A fitted model's guesses for possibly hypothetical materials (not simulated directly)

Task: estimate the ML-r2SCAN result for the Bi$_4$Ti$_4$Ta(101) surface (I4/m, #87).
Answer: workfunction 4.21 eV

Q: What does ML-r2SCAN give for the W$_5$B$_4$C$_3$(11$\bar{2}$0) surface (R3m, #160)?
A: The γ$_{surf}$ is 3.67 J m⁻².

Q: What does ML-r²SCAN+rVV10 give for CaSb$_2$F$_{12}$ (P$\bar{1}$, #2) (calculated at 300 K)?
A: The isotopically pure lattice thermal conductivity is 0.89 W/m·K.

Task: estimate the ML-r2SCAN result for the AlPtHo(100) surface (Pnma, #62).
Answer: γ$_{surf}$ 1.55 J m⁻²